# Approximate values from a learned model

1. β-(Al₀.₆₂₅Ga₀.₃₇₅)₂O₃/β-Al₀.₅In₀.₂₅Ga₁.₂₅O₃ heterojunction grown on β-Al₁.₅Ga₀.₅O₃(010): an ML model of a dielectric-dependent hybrid with spin–orbit coupling (remark: this method failed a lab check) ΔE_c (β-Al₀.₅In₀.₂₅Ga₁.₂₅O₃ relative to β-Al₁.₂₅Ga₀.₇₅O₃) -1.23 eV
2. β-Al0.25In0.25Ga1.5O3/β-Al0.5Ga1.5O3 on β-Al0.75Ga1.25O3(−201): an ML model of a dielectric-dependent hybrid with spin–orbit coupling (remark: this method failed a lab check) ΔE_c (β-Al₀.₅Ga₁.₅O₃ relative to β-Al₀.₂₅In₀.₂₅Ga₁.₅O₃) 0.29 eV
3. β-In0.25Ga1.75O3/β-Al1.5In0.5O3 on β-Al0.75In0.25GaO3(010): an ML model of a dielectric-dependent hybrid with spin–orbit coupling (remark: this method failed a lab check) ΔE_c (β-Al₁.₅In₀.₅O₃ relative to β-In₀.₂₅Ga₁.₇₅O₃) 1.05 eV
4. LaGaO3/LaGa0.5In0.5O3 on PbZr0.25Hf0.75O3(001): an ML model of a dielectric-dependent hybrid with spin–orbit coupling (remark: this method failed a lab check) ΔE_c (LaGa₀.₅In₀.₅O₃ relative to LaGaO₃) -0.18 eV
5. AgNbO₃/Ba₀.₅Sr₀.₅Sn₀.₇₅Ge₀.₂₅O₃ heterojunction grown on SrZr₀.₂₅Ti₀.₇₅O₃(001): an ML model of a dielectric-dependent hybrid with spin–orbit coupling (remark: this method failed a lab check) ΔE_c (Ba₀.₅Sr₀.₅Sn₀.₇₅Ge₀.₂₅O₃ relative to AgNbO₃) 0.00 eV
6. K₀.₅Ag₀.₅NbO₃/SrSn₀.₅Ge₀.₅O₃ heterojunction grown on LSAT(001): an ML model of a dielectric-dependent hybrid with spin–orbit coupling (remark: this method failed a lab check) ΔE_c (SrSn₀.₅Ge₀.₅O₃ relative to K₀.₅Ag₀.₅NbO₃) 0.43 eV
7. PbHf₀.₂₅Sn₀.₇₅O₃/BaSnO₃ heterojunction grown on PbZrO₃(001): an ML model of a dielectric-dependent hybrid with spin–orbit coupling (remark: this method failed a lab check) ΔE_c (BaSnO₃ relative to PbHf₀.₂₅Sn₀.₇₅O₃) -1.56 eV
8. β-AlGaO3/β-Al1.5Ga0.5O3 on β-Al0.5Ga1.5O3(−201): an ML model of a dielectric-dependent hybrid with spin–orbit coupling (remark: this method failed a lab check) ΔE_c (β-Al₁.₅Ga₀.₅O₃ relative to β-AlGaO₃) 0.38 eV